Predictions of a model fitted to DFT for materials that may not exist (not first-principles results)

crystal & space group & case & functional & remark & result \\
\hline
monoclinic Ga2Si2O7 & P2_1/c & vanadium incorporated on the Ga sublattice, Δμ at the growth limit of lowest defect ΔHf & ML-r2SCAN with HSE06 band edges & further charges may be stable & formation energy for EF in the middle of the band gap 0.22 eV \\
melt-quenched amorphous Ga13Ge5Te42Se40 (at.%) & - & - & ML-HSE06 & a learned potential made the glass & estimated band gap excluding tail states 1.49 eV \\
Y2CdO4 & Fd-3m & (111) surface, from the bulk band edges & ML-HSE06 & - & E_vac − E_VBM 4.68 eV \\
La4Mg3Ge5 & P-6m2 & - & ML-r²SCAN & - & modulus of elasticity in shear 44.4 GPa \\